Calculated results with some random noise added

approximate HSE06 run on fluorite CaF2, single Ca vacancy in the first coordination shell of an empty Ca lattice site (remark: the host may rearrange around v_Ca–v_Ca(0); the host may rearrange around v_Ca(0)) finished: fixed-charge binding energy for v_Ca(0) + v_Ca(0) → v_Ca–v_Ca(0) = 1.09 eV
approximate HSE06 run on polar orthorhombic HfO2 (space group Pca21), H atom at an interstitial site paired with an O_i interstitial finished: pair binding energy (H_i(+1) + O_i(0) → H_i–O_i(+1)) = 0.27 eV
approximate HSE06 run on β-Ga2O3 (space group C2/m), single O vacancy paired with substitutional N on the O site at nearest-neighbour distance finished: reaction energy gain for N_O(-1) + v_O(+2) → N_O–v_O(+1) = 1.33 eV
approximate HSE06 run on alpha-quartz SiO2 (space group P3221), B_Si-Mg_Si complex (remark: the host may rearrange around Mg_Si(0)) finished: pair binding energy (B_Si(0) + Mg_Si(0) → B_Si–Mg_Si(0)) = 3.29 eV
approximate HSE06 run on hexagonal La2O3, Hf on La's site next to a vacancy of O finished: pair binding energy for a Fermi level at the conduction band's bottom = 0.84 eV
approximate HSE06 run on zinc-blende GaAs, complex of Cu at a Ga site and a V_As vacancy (remark: v_As can rearrange into a lower defect) finished: complex binding energy for total charge -1 = 1.16 eV
approximate HSE06 run on bixbyite In2O3 (space group Ia-3), Zn_In substitution next to a F interstitial (remark: Zn_In–F_i(+1) can rearrange into a lower defect; Zn_In–F_i can rearrange into a lower defect; the host may rearrange around Zn_In(+1); F_i(+1) can rearrange into a lower defect; F_i can rearrange into a lower defect) finished: binding energy for E_F pinned at the host's own trapped hole's level = 0.28 eV
approximate HSE06 run on wurtzite GaN (space group P63mc), P atom occupying a N site beside Cd at a Ga site (remark: Cd_Ga–P_N(+5) can rearrange into a lower defect; Cd_Ga–P_N(+5) may not be converged; Cd_Ga–P_N can rearrange into a lower defect) finished: energy gain upon Cd_Ga(+1) + P_N(+1) + 3 h⁺ → Cd_Ga–P_N(+5) = 3.47 eV
approximate HSE06 run on Hf0.5Zr0.5O2 in hafnia's polar orthorhombic form, with Hf and Zr in alternate (001) planes, first-neighbour pair formed by La on the Hf sublattice and the La-on-Zr substitution finished: binding energy, neutral complex from neutral partners = 0.47 eV
approximate HSE06 run on beta-Si3N4, Hf on the Si sublattice in the first coordination shell of a vacancy left by a missing N atom finished: binding energy (positive if they attract) (Hf_Si(-1) + v_N(-2) → Hf_Si–v_N(-3)) = 1.65 eV
approximate HSE06 run on rutile TiO2, Al on Ti's site next to Mg on Ti's site (remark: sensitive to the host's soft mode) finished: energy lowering upon pairing, Al_Ti(0) + Mg_Ti(0) → Al_Ti–Mg_Ti(0) = 1.04 eV
approximate HSE06 run on sapphire (Al2O3), F on O's site next to a vacancy of O finished: pair binding energy at total charge 0 = 1.21 eV
approximate HSE06 run on Si-I, Au on Si's site next to interstitial O finished: complex binding energy with E_F at the valence band's top = 0.81 eV
approximate HSE06 run on monoclinic ZrO2, N on O's site next to Ti on Zr's site (remark: N_O–Ti_Zr(+5) may not be converged) finished: pair binding energy at total charge +5 = 0.88 eV
approximate HSE06 run on cubic GaSb, Zn_Ga substitutional defect and a single Te atom replacing Sb on neighbouring sites finished: equilibrium binding energy at mid-gap = 0.22 eV
approximate HSE06 run on zinc-blende ZnSe (space group F-43m), Al_Zn-V_Se pair finished: complex binding energy with E_F at mid-gap = -0.66 eV
approximate HSE06 run on β-SiC, B on the Si sublattice as a nearest neighbour of the V_Si defect (remark: B_Si–v_Si can rearrange into a lower defect; v_Si can rearrange into a lower defect) finished: stabilization energy of the pair in B_Si(-1) + v_Si(-1) → B_Si–v_Si(-2) = -0.38 eV
approximate HSE06 run on crystalline InGaZnO4, with Ga and Zn ordered in rows, Zn substituting for Ga beside Zn in place of one Ga atom finished: neutral complex dissociation energy = 0.49 eV
approximate HSE06 run on wurtzite ZnO, complex of a vacancy on the Zn sublattice and one Al atom in place of a host Zn atom at nearest-neighbour separation finished: stabilization energy of the pair in Al_Zn(+1) + v_Zn(-2) → Al_Zn–v_Zn(-1) = 1.2 eV
approximate HSE06 run on rock-salt MgO, B_Mg-Li_Mg pair finished: binding energy (positive if they attract) (B_Mg(0) + Li_Mg(-1) → B_Mg–Li_Mg(-1)) = 0.31 eV
approximate HSE06 run on zinc-blende InP, Zn substituting for In immediately neighbouring one Be atom in place of a host In atom (remark: the host may rearrange around Be_In–Zn_In(0)) finished: binding energy (positive if they attract) (between neutral defects) = 0.73 eV
approximate HSE06 run on cuprite (Cu2O), copper vacancy beside the copper vacancy finished: binding energy associated with v_Cu(-1) + v_Cu(-1) → v_Cu–v_Cu(-2) = -0.67 eV
approximate HSE06 run on cubic Y2O3 (space group Ia-3), nearest-neighbour configuration of one H atom in an interstitial position and Zr occupying one Y site finished: binding energy associated with Zr_Y(0) + H_i(-1) → Zr_Y–H_i(-1) = 0.4 eV
approximate HSE06 run on rutile SnO2 (space group P42/mnm), Nb_Sn-V_Sn complex (remark: Nb_Sn–v_Sn can rearrange into a lower defect; v_Sn(-4) may not be converged; v_Sn can rearrange into a lower defect) finished: pair binding energy at total charge -3 = 3.3 eV